| compound | method | remark | result |
|---|---|---|---|
| interface of indium arsenide with In0.4375Al0.5625As0.875Sb0.125, pseudomorphic on InP(001) | ML-HSE06 + spin-orbit coupling | this method failed a lab check | electron barrier from InAs into In0.4375Al0.5625As0.875Sb0.125 0.8 eV |
| interface of Ga0.9375In0.0625As with In0.0625Al0.625Ga0.3125As, pseudomorphic on Al0.205Ga0.795P(001) | ML-HSE06 + spin-orbit coupling | this method failed a lab check | electron barrier from In0.0625Ga0.9375As into In0.0625Al0.625Ga0.3125As -0.2 eV |
| interface of ZnSe0.875S0.125 with Al0.875In0.125As, pseudomorphic on AlP0.8125Sb0.1875(001) | ML-HSE06 + spin-orbit coupling | this method failed a lab check | electron barrier from ZnS0.125Se0.875 into In0.125Al0.875As 0.0 eV |
| interface of indium phosphide with CdSe0.875S0.125, pseudomorphic on AlP0.375Sb0.625(110) | ML-HSE06 + spin-orbit coupling | this method failed a lab check | electron barrier from InP into CdS0.125Se0.875 -0.2 eV |
| interface of Cd0.5Zn0.5S with Mg0.4375Cd0.5625S, pseudomorphic on GaAs(001) | ML-HSE06 + spin-orbit coupling | this method failed a lab check | electron barrier from Zn0.5Cd0.5S into Cd0.5625Mg0.4375S 0.1 eV |
| interface of GaP0.75As0.25 with Ga0.8125In0.1875As, pseudomorphic on GaAs(001) | ML-HSE06 + spin-orbit coupling | this method failed a lab check | electron barrier from GaAs0.25P0.75 into In0.1875Ga0.8125As -0.3 eV |
| interface of Ga0.375In0.625As with Zn0.875Mg0.125Se0.75Te0.25, pseudomorphic on GaAs(001) | ML-HSE06 + spin-orbit coupling | this method failed a lab check | electron barrier from In0.625Ga0.375As into Zn0.875Mg0.125Se0.75Te0.25 0.7 eV |
| interface of Al0.125In0.875P with Ga0.125In0.875As, pseudomorphic on GaSb(001) | ML-HSE06 + spin-orbit coupling | this method failed a lab check | electron barrier from In0.875Al0.125P into In0.875Ga0.125As -0.6 eV |